Surrogate-model predictions

Calculations on a complex of Ag replacing a Si atom and Ag replacing a Si atom in diamond cubic Si with surrogate HSE06 yield a binding energy (attraction positive) for Ag_Si(-1) + Ag_Si(-1) → Ag_Si–Ag_Si(-2) of 1.55 eV.
With ML-estimated HSE06, we obtain for C on O's site next to Fe on Al's site in alpha-Al2O3 (space group R-3c) a defect-pair binding energy for C_O(-2) + Fe_Al(-1) → C_O–Fe_Al(-3) of -0.31 eV.
With surrogate HSE06, we obtain for Mg on Hf's site next to P on Hf's site in monoclinic HfO2 a binding energy of the pair in charge state -3 of 0.11 eV.
With estimated HSE06, we obtain for a Zn_Ge substitution beside arsenic at a germanium site in diamond-cubic Ge (space group Fd-3m) a binding energy (Fermi level at the conduction band's bottom) of 0.87 eV.